formula & space group & theory & Young's modulus of elasticity [GPa] \\
\hline
Na4Tl4SiGe & R3m & ML-r2SCAN+rVV10 & 31.5 \\
SiSO4 & Cmcm & ML-r2SCAN meta-GGA & 85 \\